Estimates, from a fitted model

ML-estimated characteristic Debye temperature [K]
YbMn4Cu3O12 | 550
FePt2P2 | 290
SrNiBi2 | 180
ZrB2Ru2C | 520
Sr2CuTe0.34W0.66O6 | 380
Ta3In (Pm-3n, no. 223) | 200
LaGe12Os4 | 340
P2BSe2 | 210
K6Cd3Ga3Sb3As4 | 200
KNiVO4 | 400
As2Gd | 280
LaWB2 | 380
HfCoSi | 390
Gd3FeS7 | 280
LaBr2Pd2 | 170
NdHf2TiNi2Ge2 | 320